a-SiO2 with a crystalline MoWN2 metal gate
functional: ML-r²SCAN
remark: a learned potential made the glass; this method failed a lab check
WF_eff: 4.4 eV

a-SiO2 with a PdSb metal gate
functional: ML-r²SCAN
remark: a learned potential made the glass; this method failed a lab check
WF_eff: 4.5 eV

a-HfO2 with a Mg3Ti metal gate
functional: ML-r²SCAN
remark: a learned potential made the glass; this method failed a lab check
WF_eff: 3.3 eV

crystalline Nb3YN4 on amorphous HfO2 with 2 O/nm² between them
functional: ML-r²SCAN
remark: a learned potential made the glass; this method failed a lab check
WF_eff: 4.2 eV

a-HfO2 with a largely disordered NiPb metal gate
functional: ML-r²SCAN
remark: a learned potential made the glass; this method failed a lab check
WF_eff: 4.2 eV

a-HfO2 with a crystalline Ru3Hf metal gate, interfacial oxygen 2 nm⁻²
functional: ML-r²SCAN
remark: a learned potential made the glass; this method failed a lab check
WF_eff: 4.3 eV

a-Al2O3 with a crystalline MoWC2 metal gate, interfacial oxygen 7 nm⁻²
functional: ML-r²SCAN
remark: a learned potential made the glass; this method failed a lab check
WF_eff: 4.9 eV

a-Al2O3 with a TaRu metal gate
functional: ML-r²SCAN
remark: a learned potential made the glass; this method failed a lab check
WF_eff: 4.1 eV

Cu3Lu on amorphous Al2O3
functional: ML-r²SCAN
remark: a learned potential made the glass; this method failed a lab check
WF_eff: 3.6 eV

a-Al2O3 with a crystalline NiRh metal gate, interfacial oxygen 2 nm⁻²
functional: ML-r²SCAN
remark: a learned potential made the glass; this method failed a lab check
WF_eff: 5.3 eV

a-HfO2 with an Y3Pt metal gate
functional: ML-r²SCAN
remark: a learned potential made the glass; this method failed a lab check
WF_eff: 3.3 eV

crystalline Al3V on amorphous ZrO2
functional: ML-r²SCAN
remark: a learned potential made the glass; this method failed a lab check
WF_eff: 3.7 eV

crystalline W3ZrN4 on amorphous HfO2
functional: ML-r²SCAN
remark: a learned potential made the glass; this method failed a lab check
WF_eff: 4.4 eV

a-ZrO2 with a crystalline W3CuN4 metal gate
functional: ML-r²SCAN
remark: a learned potential made the glass; this method failed a lab check
WF_eff: 4.2 eV

ReRh on amorphous Al2O3
functional: ML-r²SCAN
remark: a learned potential made the glass; this method failed a lab check
WF_eff: 4.6 eV

a-Al2O3 with a Sc3Ir metal gate, interfacial oxygen 7 nm⁻²
functional: ML-r²SCAN
remark: a learned potential made the glass; this method failed a lab check
WF_eff: 3.3 eV